Surrogate-model predictions

1. cubic GeTe(110) covered by ZnTe(110): ML-estimated r2SCAN+rVV10 ideal work of separation (W_sep) 0.64 J/m2